Surrogate-model predictions

{"formula": "m-HfO2", "case": "Lu at a site normally held by Hf adjacent to a single Cr interstitial", "xc": "ML-predicted HSE06", "remark": "shallow levels aren't counted", "CBM-referenced depth of ε(+3/+2) [eV]": 4.37}
{"formula": "cubic diamond (C)", "case": "Mg at a site normally held by C with the Br-on-C substitution as its nearest neighbour", "xc": "ML-HSE06", "remark": "shallow levels aren't counted", "distance of the 0/-1 level below the conduction band [eV]": 1.88}
{"formula": "α-Al2O3", "sg": "R-3c", "case": "Zr on the Al sublattice and Mo at a site normally held by Al side by side", "xc": "ML-estimated HSE06", "remark": "shallow levels aren't counted", "depth of the -1/-2 level below the CBM [eV]": 0.85}